Machine-learning estimates, not calculations

1. β-Si3N4, Al at a site normally held by Si adjacent to Zr substituting for Si: estimated HSE06 (remark: shallow levels aren't counted) ε(-2/-3) referenced to the valence band edge 5.49 eV
2. α-quartz SiO2 (P3221), Ge_Si-Be_i complex: ML-predicted HSE06 (remark: shallow levels aren't counted) 0/-2 charge-state transition energy above the VBM 7.52 eV
3. c-BN, 1NN complex of the Hf-on-B substitution with a single C atom replacing N: surrogate HSE06 (remark: shallow levels aren't counted) ε(+1/0) − E_V 0.47 eV
4. β-Ga2O3, interstitial C atom directly beside Mg occupying one Ga site: surrogate HSE06 (remark: shallow levels aren't counted) ε(+2/+1) − E_V 0.36 eV
5. HfO$_{4}$Si (I4$_{1}$/amd), pair made of substitutional beryllium on the silicon site and the vanadium interstitial: estimated hybrid DFT (HSE06) (remark: shallow levels aren't counted) E(3+/2+) - E$_{VBM}$ 0.29 eV
6. bixbyite Y2O3, complex of La in place of one Y atom and Nb at an Y site: ML-HSE06 (remark: shallow levels aren't counted) +2/+1 thermodynamic level (from VBM) 3.49 eV
7. bulk 2H-MoS2, Be on Mo's site next to Nb on Mo's site: ML-estimated HSE06 (remark: shallow levels aren't counted) energy of the 0/-1 transition above the valence band top 0.16 eV
8. corundum (Al2O3), complex of silicon at an oxygen site and an extra, interstitial hydrogen atom: ML-HSE06 (remark: shallow levels aren't counted) energy of the +5/+3 transition above the valence band top 1.87 eV
9. wurtzite ZnO, C on Zn's site next to N on O's site: ML-predicted HSE06 (remark: shallow levels aren't counted) position of the +5/+4 level above the VBM 0.24 eV
10. cubic Sc2O3, Cd on the Sc site next to Mg replacing a Sc atom: estimated HSE06 (remark: shallow levels aren't counted) transition level for 0/-1 relative to the VBM 1.24 eV
11. wurtzite BeO, first-neighbour pair formed by Ge occupying one Be site and one Na atom in place of a host Be atom: ML-predicted HSE06 (remark: shallow levels aren't counted) location of ε(-1/-3) above the valence band edge 8.63 eV
12. 4H-SiC (P63mc), Fe_C-Pt_C complex: ML-estimated HSE06 (remark: shallow levels aren't counted) thermodynamic +3/+2 level above the valence band 0.08 eV
13. SiGe, ordered as zinc blende (the real alloy is random), S on Si's site next to interstitial Na: ML-predicted HSE06 (remark: shallow levels aren't counted) transition level above valence band (+2/+1) 0.16 eV
14. monoclinic ZrO2 (P21/c), F_O substitutional defect in the first coordination shell of the Se_O substitutional defect: ML-estimated HSE06 (remark: shallow levels aren't counted) +5/+3 level, VBM-referenced 0.73 eV
15. 2H-AlN, H interstitial adjacent to the Ni-on-Al substitution: surrogate HSE06 (remark: shallow levels aren't counted) (0/-2) level measured from the valence band maximum 4.05 eV
16. zircon, ZrSiO4, nearest-neighbour configuration of Al substituting for Zr and an extra Na atom between lattice sites: estimated HSE06 (remark: shallow levels aren't counted) transition level above valence band (+1/0) 0.47 eV
17. hexagonal La2O3, first-neighbour pair formed by one N atom in place of a host O atom and the C_O substitutional defect: surrogate HSE06 (remark: shallow levels aren't counted) (-1/-3) level measured from the valence band maximum 3.93 eV
18. CuAu-I ordered InGaAs2 (P-4m2), Ta occupying one Ga site immediately neighbouring C occupying one As site, an ordered alloy: ML-HSE06 (remark: shallow levels aren't counted) thermodynamic +1/0 level above the valence band 0.62 eV
19. wurtzite GaN, substitutional As on the N sublattice next to Re at a Ga site: ML-predicted HSE06 (remark: shallow levels aren't counted) +1/0 charge-state transition energy above the VBM 2.51 eV
20. zinc-blende ZnSe (F-43m), complex of a Li interstitial and a Mn interstitial: ML-estimated HSE06 (remark: shallow levels aren't counted) +2/+1 level, VBM-referenced 1.52 eV
21. polar orthorhombic HfO2, Na_Hf substitutional defect immediately neighbouring a single Ta atom replacing Hf: ML-estimated HSE06 (remark: shallow levels aren't counted) thermodynamic +2/+1 level above the valence band 0.55 eV
22. rock-salt MgO, Ba_Mg-Ga_Mg complex: ML-predicted HSE06 (remark: shallow levels aren't counted) +2/+1 charge-state transition energy above the VBM 0.28 eV
23. zinc-blende BAs, extra, interstitial F atom beside Ta replacing a B atom: ML-HSE06 (remark: shallow levels aren't counted) E(0/-1) − E_VBM 1.67 eV
24. Si2N2O (Cmc21), complex of the P_Si substitutional defect and Ag substituting for Si at nearest-neighbour separation: ML-predicted HSE06 (remark: shallow levels aren't counted) 0/-1 charge-state transition energy above the VBM 1.94 eV